ML-r²SCAN predicts that Rb2Zr3TiCr4Ag6O24 (P1) has a formation energy per atom of -2.03 eV per atom. ML-r2SCAN, quasi-harmonic to first order gives tetragonal TlKO3 (I4/mcm, No. 140) a r2SCAN-calculated average linear thermal expansivity at room temperature of 26.9 10⁻⁶/K. ML-r²SCAN predicts that the (001) surface of Sr2AgGa3Sn4 (P-4m2) has a specific surface energy of 0.57 J m⁻². ML-r2SCAN+rVV10 predicts that bilayer CrOCl (remark: this method failed a lab check) has a W_sep of 0.238 J m⁻². ML-GGA-PBEsol gives monoclinic Cu7Ge3 (C2/m, No. 12) an estimated band gap of 0.00 eV. ML-r2SCAN with HSE06's shift predicts that amorphous Sb8Se12Si63Te17 (remark: a learned potential made the glass; this method failed a lab check) has an estimated optical gap E_opt from Tauc extrapolation of 1.04 eV. ML-r²SCAN predicts that monoclinic CaSb2As (Cm, No. 8) has a formation energy per atom of -0.56 eV per atom. ML-r2SCAN+rVV10 gives the Sn (101)/GaSe monolayer junction a work of adhesion W_adh for rigid separation of 0.28 J m⁻². ML-r2SCAN+rVV10 with HSE06 band edges predicts that the TbAs (100)/MgMoN2 (0001) interface, lattice match 3 (remark: this method failed a lab check; 4f levels left out) has a Schottky barrier height for electrons of 1.61 eV. ML-r2SCAN+rVV10 predicts that the (1 1 0) facet of monoclinic Y3Pd7Au2 (P2/m, No. 10) has a specific surface energy of 1.66 J m⁻². ML-r²SCAN predicts that the point defect V_Ti^0 in trigonal Ba3Ga3NbTi2O14 (P321, No. 150) (Ti-rich conditions) has an E_form of 14.16 eV. ML-r2SCAN+D4 predicts that the (001) surface of Lu2Te5O13 (P-1) has an IP of 5.55 eV. ML-r2SCAN+rVV10 predicts that Fe (110) on top of Ba2NF (01-12), lattice match 2 (remark: this method failed a lab check) has an ideal work of separation of 1.03 J m⁻². ML-r2SCAN+U predicts that Zn2SrTa2O8 (C2/c) has a formation energy per atom of -2.78 eV per atom. ML-r2SCAN+U+rVV10 predicts that tetragonal Cs2CrIF6 (I4/mmm, No. 139) has a formation energy per atom of -2.64 eV per atom. ML-HSE gives the (1 1 -2) facet of monoclinic Ba3WS6 (C2/m, No. 12) (from the bulk band edges) an IP of 5.49 eV.